Surrogate-model predictions

We ran ML-r²SCAN+rVV10 on I4/mcm CuAl2(101) on Pnma BiCuS2(001) (remark: this method failed a lab check: work of separation) and found that its ideal work of separation (W_sep) is 1.31 J/m². We ran ML-r²SCAN+rVV10 on a rhombohedral Sb(0001)/orthorhombic Zr₂Se(010) stack and found that its ideal work of separation (W_sep) is 1.53 J/m². We ran ML-r²SCAN+rVV10 on a tetragonal Nb₃B₂(100)/tetragonal LuVO₄(110) stack (remark: this method failed a lab check: work of separation) and found that its ideal work of separation (W_sep) is 2.11 J/m². When a TaN(101̄0) (P6̄2m)/tetragonal Sn(100) stack is calculated with ML-r²SCAN+rVV10, the ideal work of separation (W_sep) is 2.47 J/m².